Calculated results with some random noise added

## elemental silicon-I, S_{Si}-Ge_{Si} pair
approximate HSE06 hybrid DFT results
binding energy of the complex for Ge_{Si} (q = 0) + S_{Si} (q = 0) -> (Ge_{Si}–S_{Si}) (q = 0) (> 0 is attractive): 0.37 eV

## β-gallia in C2/m, Zr_{Ga}-Ge_{Ga} pair
approximate HSE06 hybrid DFT results
binding energy of the complex for E_F = E_v + E_g/2 (> 0 is attractive): -0.3 eV

## zinc blende ZnS in F-43m, V_{S}-Ag_{Zn} pair
approximate HSE06 hybrid DFT results
binding energy of the complex for Ag_{Zn} (q = -1) + V_{S} (q = +2) -> (Ag_{Zn}–V_{S}) (q = +1) (> 0 is attractive): 1.23 eV

## zincite (zinc(II) oxide), S_{O}-N_{O} pair
approximate HSE06 hybrid DFT results
remark: N_O–S_O can rearrange into a lower defect; the host may rearrange around N_O(+3)
binding energy of the complex for N_{O} (q = +3) + S_{O} (q = 0) -> (N_{O}–S_{O}) (q = +3) (> 0 is attractive): 0.65 eV